Learned estimates of DFT results for possibly hypothetical materials (not calculations).

## Co-Al compound Co₄Al₁₁ in P-1
ML-r²SCAN results
interband contribution to ε2 at 2 eV: 21.0

## Y₅Si₃B in P6₃/mcm
ML-r²SCAN results
interband contribution to ε2 at 2 eV: 14.6

## Ca-Hf-Ag-Bi compound CaHf₂₁Ag₉Bi₉ in Cmm2
ML-r²SCAN results
interband contribution to ε2 at 2 eV: 20.1

## Hf-Rh-Ga-Al compound Hf₄RhGa₂Al in Pm
ML-r²SCAN results
interband contribution to ε2 at 2 eV: 16.7

## La2Au3YGa4 in P-4m2
ML-r²SCAN results
interband contribution to ε2 at 2 eV: 19.0

## Ba-Tb-In compound BaTbIn₁₀ in Pmmm
ML-r²SCAN results
interband contribution to ε2 at 2 eV: 25.0

## Ni-In-Ti compound Ni₈In₂Ti in P4/mmm
ML-r²SCAN results
interband contribution to ε2 at 2 eV: 22.5

## Ta-Ru-In compound Ta₄RuIn₃ in P4/mmm
ML-r²SCAN results
interband contribution to ε2 at 2 eV: 23.4